Predictions of a model fitted to DFT for known or invented materials

Sr₈Cd₇As₆Se₆ (Cm) by ML-DFT (r2SCAN) → formation energy -1.3 eV per atom
strontium lanthanum nickel oxide Sr₈La₃Ni₉O₂₂ (C2/c) by ML-r²SCAN+U → formation energy -2.3 eV per atom
Fe-Pd-Au compound FePd₁₄Au (P4/mmm) by ML-DFT (r2SCAN) → formation energy -0.1 eV per atom
AgCuHgYS₄ (I4̄) by ML-DFT (r2SCAN) → formation energy -0.8 eV per atom
Ca-La-Ir compound Ca₃LaIr₈ (P3m1) by ML-DFT (r2SCAN) → formation energy -0.6 eV per atom
neodymium scandium silicide NdScSi (I4/mmm) by ML-DFT-LDA → formation energy -0.7 eV per atom
PbPoSe₃ (R3c) by ML-r²SCAN+rVV10 → formation energy -0.3 eV per atom
MoCo2Ir (Cmcm) by ML-DFT (r2SCAN) → formation energy -0.1 eV per atom
magnesium phosphide Mg₇P₁₀ (P1̄) by ML-r²SCAN+rVV10 → formation energy -0.5 eV per atom
LaUO4 (I41/amd) by ML-DFT (r2SCAN) → formation energy -3.7 eV per atom
Sr-Ga-Pd compound Sr₆GaPd₅ (Immm) by ML-DFT (r2SCAN) → formation energy -0.5 eV per atom
silver aluminum phosphide Ag₃AlP₂ (Pm) by ML-r²SCAN+rVV10 → formation energy -0.1 eV per atom
Au-Ga-Sn compound Au₅GaSn (P4/mmm) by ML-DFT (r2SCAN) → formation energy 0.0 eV per atom
Ti-V-Ru compound Ti₄VRu₅ (P4/mmm) by ML-DFT (r2SCAN) → formation energy -0.7 eV per atom
yttrium zinc germanide Y₂ZnGe₂ (C2/m) by ML-DFT (r2SCAN) → formation energy -0.8 eV per atom
neodymium osmium silicide Nd₂OsSi₂ (C2/m) by ML-r²SCAN+rVV10 → formation energy -0.7 eV per atom
gold gallium silicide Au₃GaSi (P6̄2m) by ML-DFT (r2SCAN) → formation energy 0.0 eV per atom
Nb-Ru-Pd-Sn compound Nb₂RuPdSn₂ (I4̄2d) by ML-DFT (r2SCAN) → formation energy -0.4 eV per atom
Sr-Ir-Ag compound Sr₄Ir₂Ag (R3̄m) by ML-DFT (r2SCAN) → formation energy -0.2 eV per atom
La₂In₄Ge₅Au₁₁ (P1) by ML-DFT (r2SCAN) → formation energy -0.3 eV per atom
lanthanum aluminum silicide La₂Al₂Si (Cmcm) by ML-DFT (r2SCAN) → formation energy -0.6 eV per atom
Ba2Sc3Al3I4O21 (P63mc) by ML-hybrid DFT (HSE06) → formation energy -2.1 eV per atom
Ta₁₂Zn₆Cu₃WN₄ (Cmcm) by ML-DFT (r2SCAN) → formation energy -0.5 eV per atom
Sr2Co9Ge2Sb6Ru3 (P-3m1) by ML-DFT (r2SCAN) → formation energy -0.2 eV per atom